Estimates from a network trained on simulations for known or invented materials.

Calculations on ordered Ba0.5Ca0.5Mg3O4 in P212121 with ML-HSE06 yield an electronic permittivity of 3.1.
Calculations on Tl2Ti2O7 in P21 with ML-r2SCAN yield an electronic permittivity by r2SCAN of 6.6.
Calculations on NaSrCrO3 in C2/c with ML-r2SCAN0 yield an electronic permittivity of 3.4.
With ML-r2SCAN+U and PBEsol+U, we obtain for WSe2O6 in C2/m an electronic permittivity of 5.2.
With ML-r2SCAN, we obtain for Sr16GeC7O32 in P2/c an electronic permittivity of 3.0.
With ML-HSE06, we obtain for Ba3Mg3Sc3Al5As6O33 in P-1 an electronic permittivity of 3.1.
Calculations on BaSi4SnP6Pt4 in Pm with ML-HSE06 yield an electronic permittivity of 16.
Calculations on GdAcO2Te in I4mm with ML-r2SCAN yield an electronic permittivity by r2SCAN of 6.2.